Surrogate-model predictions

According to estimated HSE06, the gallium–manganese complex (Ga_O–Mn_Zr) in m-zirconia has a binding energy (positive if they attract) (Fermi level at mid-gap) of 2.6 eV. At the estimated HSE06 level, the indium–sodium complex (In_Hf–Na_i) in baddeleyite-type hafnium oxide shows a binding energy (positive if they attract) (In_Hf(0) + Na_i(+1) → In_Hf–Na_i(+1)) of 0.27 eV. According to surrogate HSE06, the fluorine–niobium complex (F_S–Nb_Mo) in 2H-molybdenum disulfide has a binding energy (positive if they attract) (F_S(+1) + Nb_Mo(-1) → F_S–Nb_Mo(0)) of 0.79 eV. According to surrogate HSE06, Sb on Ge's site next to interstitial Cl in diamond-cubic Ge (Fd-3m) has a binding energy (positive if they attract) (Fermi level at mid-gap) of -0.26 eV. According to ML-estimated HSE06, the nickel–nickel complex (Ni_Al–Ni_i) in aluminum nitride (AlN) (remark: shallow levels aren't counted) has a transition level above valence band (+2/+1) of 0.26 eV. At the ML-estimated HSE06 level, the carbon–niobium complex (C_In–Nb_In) in indium phosphide (InP) shows a binding energy (positive if they attract) (C_In(-1) + Nb_In(0) → C_In–Nb_In(-1)) of 0.52 eV. At the ML-HSE06 level, the iron–manganese complex (Fe_Ga–Mn_i) in gallium nitride (GaN) shows a binding energy (positive if they attract) (between neutral defects) of 1.09 eV. At the surrogate HSE06 level, the lithium–manganese complex (Li_Mg–Mn_Mg) in magnesium oxide (MgO) shows a binding energy (positive if they attract) (Li_Mg(-1) + Mn_Mg(0) → Li_Mg–Mn_Mg(-1)) of 0.06 eV. At the ML-estimated HSE06 level, In on Si's site next to Si on N's site in beta-Si3N4 (P63/m) (remark: shallow levels aren't counted) shows a transition level above valence band (+1/0) of 2.14 eV. At the ML-predicted HSE06 level, the niobium–nickel complex (Nb_Ga–Ni_i) in monoclinic gallium oxide shows a binding energy (positive if they attract) (Nb_Ga(+1) + Ni_i(0) → Nb_Ga–Ni_i(+1)) of 0.24 eV. At the surrogate r2SCAN level, fluorine hopping between interstitial positions in rocksalt titanium carbide (Fm-3m, No. 225) shows a migration barrier of 2.89 eV. According to ML-estimated HSE06, Cu on Si's site next to N on O's site in HfSiO4 (I41/amd) has a binding energy (positive if they attract) (Cu_Si(-2) + N_O(-1) → Cu_Si–N_O(-3)) of -0.47 eV. At the surrogate HSE06 level, a vacancy of Ga next to a vacancy of Zn in InGaZnO4 (P2/m) (an ordered alloy) shows a binding energy (positive if they attract) (between neutral defects) of 1.2 eV. At the estimated HSE06 level, Ge on Al's site next to Li on Al's site in alpha-Al2O3 (R-3c) (remark: shallow levels aren't counted) shows a transition level above valence band (+2/+1) of 0.39 eV. At the estimated HSE06 level, Al on Si's site next to In on C's site in 3C-SiC (F-43m) shows a binding energy (positive if they attract) (Fermi level at the conduction band's bottom) of -0.5 eV. According to estimated HSE06, the strontium–oxygen complex (Sr_Si–O_i) in quartz (silica) (P3_221, No. 154) (remark: shallow levels aren't counted) has a transition level above valence band (-2/-4) of 5.71 eV. At the estimated HSE06 level, the germanium–tantalum complex (Ge_Zr–Ta_Zr) in monoclinic HZO (HfZrO4) (Pc, No. 7) (an ordered alloy) (remark: shallow levels aren't counted) shows a transition level above valence band (+1/-1) of 4.07 eV. At the ML-HSE06 level, the molybdenum–zinc complex (Mo_Ti–Zn_Sr) in tetragonal strontium titanate (remark: shallow levels aren't counted) shows a transition level above valence band (+2/+1) of 2.73 eV. At the surrogate HSE06 level, the aluminum–iron complex (Al_Y–Fe_i) in cubic yttrium oxide (remark: shallow levels aren't counted) shows a transition level below conduction band (0/-1) of 0.43 eV. At the ML-HSE06 level, the silicon–zirconium complex (Si_C–Zr_C) in cubic carbon (C) (Fd-3m, No. 227) shows a binding energy (positive if they attract) (Si_C(0) + Zr_C(0) + 2 e⁻ → Si_C–Zr_C(-2)) of -2.33 eV. At the surrogate r2SCAN level, cobalt hopping between interstitial positions in hexagonal boron nitride (P6_3/mmc, No. 194) (1+ charge state) shows a migration barrier of 0.15 eV. According to surrogate HSE06, Zr on Ga's site next to interstitial N in zinc-blende GaAs (F-43m) (remark: shallow levels aren't counted) has a transition level above valence band (+1/0) of 0.21 eV.